Output of a DFT surrogate (not simulated directly):

ML-r²SCAN predicts that GdMgB₅O₁₀ in #2 has a static permittivity of 7.9.
ML-r²SCAN gives Ti2Be6Ga2O11F4 in I4/mcm a static permittivity of 10.3.
ML-HSEsol gives Ga₄PbS₈ in #160 a static permittivity of 15.0.
ML-r2SCAN+U and HSE06 gives Li₄V₃Fe₂Rh₃O₁₄ in #119 a static permittivity of 18.2.
ML-r2SCANh gives K₂SiO₃ (potassium metasilicate) in #63 a static permittivity of 7.3.
ML-PBEsol+U predicts that PbBiFeTiO₆ in #146 has a static permittivity of 68.
ML-r2SCANh gives RuPdO₄ in #36 a static permittivity of 20.8.
ML-r²SCAN gives ZnAlSiP₃ in #8 a static permittivity of 10.6.
ML-r2SCAN and r2SCAN+rVV10 predicts that Sr2Mg2ZnHgTe6 in P-1 has a static permittivity of 13.6.
ML-r²SCAN predicts that Mg₂OS in #59 has a static permittivity of 14.0.
ML-r²SCAN gives BeZnP₂ in #2 a static permittivity of 15.5.
ML-r²SCAN predicts that ZnSeO₃ (zinc selenite) in #61 has a static permittivity of 8.7.